ML-r2SCAN+rVV10 with HSE06 band edges gives the Pnma SrCaGe(001)/P4/nmm BaHfN2(001) heterojunction a valence band lineup (SrCaGe measured from BaHfN2) of 1.51 eV.

ML-r2SCAN predicts that Y2Ni4InSn3 (space group P-4m2) has a ΔE_f of -0.48 eV per atom.

ML-r2SCAN+rVV10 with HSE06 band edges gives the F-43m ScPtSb(100)/P63/mmc MoSe2(0001) heterojunction a valence band lineup (ScPtSb measured from MoSe2) of 1.18 eV.

ML-r2SCAN gives SiO2/HfO2 (amorphous, oxide dipole layer with V/B = 75/25) (remark: a learned potential made the glass; this method failed a lab check; the HfO2 is largely crystalline) a ΔV_T of -0.206 V.

ML-DD-RSH-CAM predicts that Se on As's site in GeSi2As3 (space group C2/m) (remark: further charges may be stable) has a transition level ε(0/1-) measured from the VBM of 1.24 eV.

ML-r2SCAN+D3 predicts that S88Sb7Si5 glass (remark: a learned potential made the glass) has a predicted gap without tail states of 2.15 eV.

ML-PBEsol + SOC predicts that Ta5Sn4 (space group No. 87) has a resistivity ρ at 300 K of 56 μΩ cm.

ML-r2SCAN predicts that LaCu2Ge3 (space group No. 139) has a G of 54 GPa.

ML-r2SCAN+rVV10 with HSE06 band edges predicts that P63/mmc MnSb(10-10) on Pnma LaInO3(100) (remark: this method failed a lab check) has an electron Schottky barrier of 1.13 eV.

ML-r2SCAN predicts that Lu2O3/Ga2O3-doped In2O3 glass (7 mol% Lu2O3 and 4 mol% Ga2O3) (remark: a learned potential made the glass) has a dielectric constant κ (static) of 15.9.

ML-r2SCAN+rVV10 gives Ba2FeBi3Se3IO5 (space group No. 14) an electron band mass of 3.2 m₀.

ML-r2SCAN predicts that Ba2Cu (space group No. 123) has a G of 8.2 GPa.

ML-r2SCAN+rVV10 with HSE06 band edges gives Im-3m Nb(110) on a Pmn21 Ag3PS4(110) substrate (remark: this method failed a lab check) an electron Schottky barrier of 1.29 eV.

ML-r2SCAN+rVV10 predicts that the ML Bi2Se3/ZrN(100) interface has an unrelaxed W_sep of 1.71 J/m².

ML-r2SCAN predicts that Pd8Si16H (space group No. 71) has a ΔE_f of -0.18 eV per atom.

ML-r2SCAN gives Nb2AlV2O11 (space group No. 4) a static relative permittivity of 30.5.

ML-r2SCAN predicts that the Ta3Co2Pd2(110) surface (space group No. 139) has an electron work function of 4.61 eV.

an ML model of a dielectric-dependent hybrid + SOC predicts that the AgNb0.25Ta0.75O3/PbTi0.5Hf0.5O3 interface on LaAl0.75Lu0.25O3(001) (remark: this method failed a lab check) has a conduction band lineup (PbHf0.5Ti0.5O3 measured from AgTa0.75Nb0.25O3) of 0.64 eV.

ML-r2SCAN+rVV10 predicts that Bi4Te5Se (space group No. 8) has a predicted band gap of 0.61 eV.

ML-r2SCAN+rVV10 with HSE06 band edges predicts that the Ag(111)/Na2O(111) (antifluorite structure) interface has an electron Schottky barrier of 2.49 eV.

ML-r2SCAN predicts that Ca2PdPt4Si3 (space group No. 115) has a plasma frequency ω_p of 4.26 eV.

an ML model of a dielectric-dependent hybrid + SOC gives the SrGe0.75Ti0.25O3/Bi0.5La0.5ScO3 interface on KTa0.5Nb0.5O3(001) (remark: this method failed a lab check) a conduction band lineup (La0.5Bi0.5ScO3 measured from SrTi0.25Ge0.75O3) of 0.77 eV.

ML-HSE06 gives Mg3Au3F (space group No. 63) a predicted band gap of 0.00 eV.

ML-r2SCAN gives the Ce3RhPt(102) surface (space group No. 62) an electron work function of 2.80 eV.

ML-r2SCAN+U predicts that Cs3TlSb4P8O24 (space group P1) has a ΔE_f of -2.16 eV per atom.

ML-r2SCAN on a learned potential's paths predicts that O migration by the vacancy mechanism in Sr2CePuO6 (space group P4mm) (charge: -2, path: the easiest) has an activation energy for migration of 0.52 eV.

ML-r2SCAN+rVV10 gives FrCdCu2Br4 (space group I222) an effective mass of a hole (m*_h) of 2.15 m₀.

ML-r2SCAN predicts that TiO2-SiO2-SrO glass (molar ratio 56:32:12) (remark: a learned potential made the glass) has a formation energy of -3.02 eV per atom.

ML-r2SCAN+rVV10 predicts that amorphous Si46Mg20Zr17Al17 oxynitride with 18% N (remark: a learned potential made the glass) has a modulus of elasticity of 119 GPa.

ML-r2SCAN+rVV10 with HSE06 band edges gives the P-4m2 InGaSb2(001) [zincblende (100)]/P-3m1 TiS2(0001) heterojunction a valence band lineup (InGaSb2 measured from TiS2) of 0.46 eV.

ML-r2SCAN gives the Mg14ZrCd(10-10) surface (space group No. 187) a surface energy per unit area of 0.76 J/m².

ML-r2SCAN+rVV10 predicts that the Mg2BeSe2S(110) surface (space group No. 36) has a VBM depth below vacuum of 6.60 eV.